Machine-learning estimates for possibly hypothetical materials.

Q: What does ML-r²SCAN give for Péligot's salt (potassium chlorochromate) (at T = 300 K)?
A: The isotopically pure lattice thermal conductivity is 0.60 W/(m K).

Task: estimate the ML-r2SCAN+rVV10 with HSE06 band edges result for potassium (110) bonded to silica (100) (rutile type).
Answer: electron barrier 0.91 eV

Task: estimate the ML-r²SCAN result for the (010) face of Tm<sub>2</sub>Al<sub>3</sub>Sn<sub>2</sub> (No. 12).
Answer: surface energy 1.04 J/m2

Task: estimate the ML-r²SCAN result for Ag<sub>2</sub>Au<sub>2</sub>Ge (No. 12).
Answer: bulk modulus 107 GPa

Task: estimate the ML-HSE06 result for the (310) face of Rb<sub>2</sub>HgNiF<sub>6</sub> (No. 225) (from the bulk band edges).
Answer: ionization energy 6.76 eV

Q: What does ML-r²SCAN give for the (20-1) face of Ca<sub>4</sub>Au<sub>8</sub>Al (No. 12)?
A: The surface energy is 0.78 J/m2.

Task: estimate the ML-r²SCAN result for the (11-20) face of LiCu<sub>3</sub>Si (No. 160).
Answer: surface energy 1.17 J/m2

Q: What does ML-r²SCAN give for O-terminated diamond (001) with a TiGa<sub>3</sub> overlayer?
A: The interface energy is -3.62 J/m².

Q: What does ML-r2SCAN with HSE06's shift give for a-Nb<sub>2</sub>O<sub>5</sub>-Y<sub>2</sub>O<sub>3</sub> (molar ratio 95:5) (remark: a learned potential made the glass; this method failed a lab check)?
A: The estimated Tauc gap is 4.16 eV.

Q: What does ML-r²SCAN give for K<sub>10</sub>Rb<sub>5</sub>Pa<sub>2</sub>NbO<sub>15</sub> (No. 2)?
A: The estimated band gap is 2.83 eV.

Task: estimate the ML-r²SCAN result for a-Ge<sub>58</sub>Se<sub>23</sub>Te<sub>15</sub>Si<sub>4</sub> (remark: a learned potential made the glass).
Answer: static dielectric constant 22.6

Task: estimate the ML-r2SCAN+rVV10 result for La<sub>6</sub>HgGe<sub>2</sub>S<sub>14</sub> (No. 143).
Answer: mean electron effective mass 1.00 m_e

Task: estimate the ML-r²SCAN result for amorphous SiO2/HfO2 with an oxide layer of 75% Be and 25% P (remark: a learned potential made the glass; this method failed a lab check; the HfO2 is largely crystalline).
Answer: threshold shift 0.016 V

Q: What does ML-r2SCAN with HSE06 band edges give for the point defect Co<sub>O</sub> in BaSr<sub>4</sub>Au<sub>2</sub>O<sub>8</sub> (No. 139) (remark: further charges may be stable)?
A: The transition level above valence band (+1/0) is 1.65 eV.

Task: estimate the ML-HSE06 result for barium oxyapatite (Ba<sub>10</sub>O(PO<sub>4</sub>)<sub>6</sub>).
Answer: estimated band gap 3.94 eV

Q: What does ML-GW (G₀W₀@HSE06) give for Cs<sub>2</sub>RbPO<sub>4</sub> (No. 44)?
A: The estimated band gap is 7.17 eV.

Q: What does ML-r2SCAN+rVV10 give for a-Se<sub>53</sub>As<sub>31</sub>Ge<sub>9</sub>Sb<sub>7</sub> (remark: a learned potential made the glass)?
A: The Young's modulus is 16.7 GPa.

Q: What does ML-r2SCAN with HSE06 band edges give for interstitial O in ZnSb2O4 (P42/mbc) (in the growth that favours it most) (remark: further charges may be stable)?
A: The formation energy with Fermi level in mid gap is 1.80 eV.

Q: What does ML-r2SCAN+rVV10 with HSE06 band edges give for Pnma hafnium monosilicide (210) deposited on Fm-3m strontium selenide (100) (remark: this method failed a lab check)?
A: The electron barrier is 0.99 eV.

Task: estimate the ML-r2SCAN+rVV10, quasi-harmonic to first order result for As (arsenic) (No. 166).
Answer: mean linear thermal expansion at 300 K by r2SCAN 12.7 10⁻⁶/K

Q: What does ML-r²SCAN give for PtSiS (Pca21)?
A: The electronic permittivity is 14.1.

Q: What does ML-r²SCAN give for Ti<sub>6</sub>Ni<sub>6</sub>Mo<sub>3</sub>C (No. 225)?
A: The shear modulus is 91 GPa.

Task: estimate the ML-r2SCAN+U, with HSE06's ε∞ result for LaMn(CO<sub>3</sub>)<sub>2</sub> (No. 2).
Answer: static dielectric constant 12.5

Q: What does ML-r2SCAN with HSE06 band edges give for Cl on O's site in Ca4LaO(BO3)3 (Cm) (remark: further charges may be stable)?
A: The transition level above valence band (+1/0) is 5.02 eV.

Q: What does ML-r2SCAN, quasi-harmonic to first order give for Ag<sub>2</sub>BiAs<sub>2</sub>O<sub>8</sub> (No. 139)?
A: The mean linear thermal expansion at 300 K by r2SCAN is 10.7 10⁻⁶/K.

Task: estimate the ML model of a dielectric-dependent hybrid with spin–orbit coupling result for β-AlIn0.25Ga0.75O3/β-AlGaO3 on β-AlGaO3(010) (remark: this method failed a lab check).
Answer: electron barrier from the first layer into the second 0.56 eV

Task: estimate the ML-r²SCAN result for the (001) face of CaNb<sub>2</sub>O<sub>4</sub> (No. 60).
Answer: ionization energy 2.47 eV

Q: What does ML-HSE06 give for the (001) surface of Sr4FeO6 (C2/c) (from the bulk band edges)?
A: The ionization energy is 4.72 eV.

Task: estimate the ML model of the study of adsorption in HSE06+D4 (starting from r2SCAN's structures) result for the (100) face of Sc<sub>5</sub>NCl<sub>8</sub> (No. 12).
Answer: adsorption energy of H by HSE06+D4 -0.15 eV

Task: estimate the ML-r²SCAN result for the Hf<sub>3</sub>La/a-HfSiO<sub>4</sub> interface (remark: a learned potential made the glass).
Answer: unrelaxed work of separation 2.36 J/m²

Q: What does ML-r2SCAN+rVV10 give for ordered RhI<sub>1.5</sub>Cl<sub>1.5</sub> (No. 9)?
A: The mean electron effective mass is 2.04 m_e.

Task: estimate the ML-r²SCAN result for Rb<sub>7</sub>ScTi<sub>2</sub>N<sub>6</sub> (No. 162).
Answer: bulk modulus 34.4 GPa